Estimates, from a fitted model

For each compound: ML-estimated elastic constant C44 [GPa]; ML-estimated modulus of rigidity [GPa]
K3CsCr2O8 10.6 12.8
InCu (Pm-3m) 38.7 29.7
Ba2Na5InTe6 11.1 12.1
Mg2Si0.06Ge0.94 46.4 46.6
TaTiMn 67 69
Dy2Ru2O7 93 85
SnS1.9Se0.1 (P-3m1) 8.8 21.1
Nb0.89Mo0.11 22.9 37.8